Properties predicted by machine learning for possibly hypothetical materials (not simulated directly):

With ML-r2SCAN meta-GGA, we obtain for Ba3MgSc4C2O14 (R-3c) a hole mass of 3.13 m₀.
Calculations on the (100) Zr3AsY3 surface (P2_1/m) with ML-GGA-PBEsol yield an E_vac − E_F of 3.14 eV.
Calculations on Pm-3m FeNi3(110)/P-62m SrP(10-10) with ML-r2SCAN+rVV10 (remark: this method failed a lab check) yield a separation work of 2.55 J/m2.
Calculations on Aea2 Si2CN4(100)/Fd-3m Si(111) with ML-r2SCAN+rVV10 (remark: this method failed a lab check) yield a separation work of 1.86 J/m2.
Calculations on Zr_{Zn} in Zn3ZrS5 (Pmn2_1) with ML-HSE06 hybrid DFT (remark: further charges may be stable) yield a charge-state transition level (+1/0) referenced to the VBM of 1.78 eV.
With ML-HSE06 hybrid DFT, we obtain for RbSc(CO3)2 (C2/c) an estimated energy band gap of 5.54 eV.
Calculations on an amorphous Ba0.8Ti0.2O1.2/4H-SiC stack with ML-r2SCAN with hybrid band edges (remark: a learned potential made the glass; this method failed a lab check) yield an E_c(Ba0.8Ti0.2O1.2) - E_c(4H-SiC) of -0.12 eV.
Calculations on V_{Te} in MoO2(TeO3) (P2_1/c) (at the chemical potential limit most favorable to the defect) with ML-r2SCAN with HSE06 band edges (remark: further charges may be stable) yield a defect formation energy E^f for a mid-gap Fermi level of 4.79 eV.
With ML-HSE06 hybrid DFT, we obtain for a-Si0.71Al0.29O1.855 (remark: a learned potential made the glass) an estimated energy gap including band tails of 5.96 eV.
With ML-r2SCAN with HSE06 band edges, we obtain for Ti3Pt deposited on β-Ga2O3(100) (remark: this method failed a lab check) an n-SBH of 0.08 eV.
With ML-r2SCAN meta-GGA, we obtain for CoScCrO4 (P4_122) an electron effective mass m* of 4.3 m₀.
With ML-r2SCAN+rVV10, we obtain for the Ca-terminated CaSnO3(010)–RuAl(110) interface (remark: this method failed a lab check) an ideal work of separation (W_sep) of 1.12 J/m2.